Surrogate-model predictions

| Crystal | Functional | Interface separation energy [J m-2] |
|---|---|---|
| hexagonal Ru (0001) covered by cubic LaZn (111) | estimated r2SCAN+rVV10 | 3.33 |
| I-42d CuInS2(101) on P63/mmc MoS2(0001) | estimated r2SCAN+rVV10 | 0.26 |